Machine-learning estimates, not calculations

ML-predicted r²SCAN+rVV10 run on antiperovskite Ti3AlN (110)/cuprite Cu2O (110) interface (remark: this method failed a lab check: work of separation) finished: work of interfacial separation = 3.84 J/m2
ML-predicted r²SCAN+rVV10 run on rutile IrO2 (100)/hexagonal TiB2 (10-12) interface finished: work of interfacial separation = 4.31 J/m2
ML-predicted r²SCAN+rVV10 run on MgTiO3 (0001) with an AgMg (110) overlayer (remark: this method failed a lab check: a work of adhesion's change between two substrates) finished: work of separation (WoS) = 1.14 J/m2
ML-predicted r²SCAN+rVV10 run on hcp Os (10-10)/tetragonal KAgO (110) interface (remark: this method failed a lab check: work of separation) finished: work of interfacial separation = 0.9 J/m2
ML-predicted r²SCAN+rVV10 run on P63/mmc Nd(0001) on Fm-3m BaS(100) (remark: this method failed a lab check: work of separation) finished: work of interfacial separation = 0.81 J/m2
ML-predicted r²SCAN+rVV10 run on P63/mmc Tm(10-11) on R-3 CaSnO3(10-14) (remark: this method failed a lab check: work of separation) finished: work of interfacial separation = 3.69 J/m2
ML-predicted r²SCAN+rVV10 run on rutile-type GeO2 (110) with a Zr (0001) overlayer (remark: this method failed a lab check: a work of adhesion's change between two substrates) finished: work of separation (WoS) = 3.15 J/m2
ML-predicted r²SCAN+rVV10 run on orthorhombic Cu2SnTe3 (010)/ferroelectric orthorhombic ZrO2 (100) interface (remark: this method failed a lab check: work of separation) finished: work of interfacial separation = 0.31 J/m2
ML-predicted r²SCAN+rVV10 run on L10 NbIr (110)/tetragonal Ta2B (101) interface finished: work of interfacial separation = 5.4 J/m2
ML-predicted r²SCAN+rVV10 run on cubic Nb3Pt (100)/tetragonal Zr3Te (110) interface finished: work of interfacial separation = 4.28 J/m2
ML-predicted r²SCAN+rVV10 run on tetragonal TiGa3 (001)/cubic InAs (100) interface (remark: this method failed a lab check: work of separation) finished: work of interfacial separation = 2.12 J/m2
ML-predicted r²SCAN+rVV10 run on rock-salt ThSe (100)/hexagonal Cd (10-11) interface finished: work of interfacial separation = 1.41 J/m2
ML-predicted r²SCAN+rVV10 run on cubic Nb3Sn (110)/hexagonal Ti (10-11) interface finished: work of interfacial separation = 4.43 J/m2
ML-predicted r²SCAN+rVV10 run on Fd-3m YRh2(100) on I4/mmm Sr4P2O(001) (remark: this method failed a lab check: work of separation) finished: work of interfacial separation = 1.84 J/m2
ML-predicted r²SCAN+rVV10 run on Fm-3m Ni(111) on Fm-3m Cu(110) finished: work of interfacial separation = 3.33 J/m2
ML-predicted r²SCAN+rVV10 run on orthorhombic CaAg (001)/cubic Laves phase PrPt2 (110) interface finished: work of interfacial separation = 2.31 J/m2